* TaB2 (0001) (P6/mmm)/CaSb2O6 (10-12) (P-31m) contact: ML-r2SCAN+rVV10 with HSE06 band edges (remark: this method failed a lab check) electron barrier 0.4 eV
* interface of In0.3125Ga0.6875As0.3125Sb0.6875 with Zn0.5625Cd0.3125Mg0.125S0.625Se0.375 grown on In0.125Al0.875Sb(001): ML-HSE06 + spin-orbit coupling (remark: this method failed a lab check) electron barrier from the first layer into the second 0.1 eV